Output of a DFT surrogate for known or invented materials (not simulated directly):

## Mn6Te2Se3SO28 [#31]
ML-r2SCAN+rVV10 and r2SCAN results
maximum longitudinal piezoelectric strain constant: 3.4 pC/N

## Sr2Ca2AlInSb2O12 [#2]
ML-r2SCAN shifted to the HSE06 gap results
refractive index at a wavelength of 589 nm: 1.90

## IrIn3O9 [#9]
ML-r2SCAN+U and HSE06 results
maximum harvesting FOM (e31,f)²/(ε_0ε_r): 5.62 GPa

## KNdS2 [#166]
ML-r2SCAN+rVV10 and r2SCAN results
average ħω_LO: 35.5 meV

## Ti2NbO5 [#7]
ML-r2SCAN+rVV10 and r2SCAN results
frequency of the highest polar LO mode: 761 cm-1

## Zr10In3Bi3 [#189]
ML-r2SCAN meta-GGA results
reflectivity (550 nm): 51.1 %

## Cu2Te2O5Cl2 [P-4]
ML-r2SCAN meta-GGA results
estimated rate of change of the minimum vertical gap with the natural logarithm of volume: 0.09 eV

## FeI3H4 [#44]
ML-r2SCAN+U+rVV10 shifted to the HSE06 gap results
optical absorption coefficient for vertical transitions at a wavelength of 589 nm: 0.0 per μm

## KNa2BS3 [#62]
ML-r2SCAN meta-GGA results
maximum IR mode intensity: 726 km/mol

## Hf3BN5 [#14]
ML-r2SCAN+rVV10 and r2SCAN results
polaron binding energy E_pol (electron): 82 meV

## Ba2CaSO6 [#225]
ML-r2SCAN shifted to the HSE06 gap results
estimated absorption onset relative to the band gap: 0.708 eV

## Cs2CrS3 [#64]
ML-r2SCAN+rVV10 results
longitudinal wave speed cL: 2.96 km/s